These calculated values have been blurred a little, so none is exact

approximate DFT-HSE06 run on monoclinic HfO2 (P21/c), Nb on Hf's site next to Y on Hf's site finished: complex binding energy (neutral pair from neutral constituents, isolated defects minus complex) = 4.04 eV